compound; space group; functional; remark; result
LaSn3As4; R-3m; ML-r2SCAN meta-GGA; -; intraband plasma frequency 3.86 eV
Mg29As40Te31 glass (at.%); -; ML-r2SCAN+rVV10; a learned potential made the glass; per-atom formation energy -0.38 eV atom⁻¹
RuZn3–O-terminated diamond (110) interface; -; ML-r2SCAN with HSE06 band edges; this method failed a lab check; n-type barrier height 3.75 eV
SrAgScTe2Se; Cmcm; ML-r2SCAN+rVV10; -; G 26.3 GPa